Estimates for ideal, clean interfaces

compound; theory; remark; separation work [J/m^2]
hexagonal Ti(10-10)/cubic Ca3SnO(110) interface; ML-r2SCAN+rVV10; this method failed a lab check: work of separation; 1.7
L12 VRh3(110)/CaCu5-type ThIr5(0001) interface; ML-r2SCAN+rVV10; -; 5.3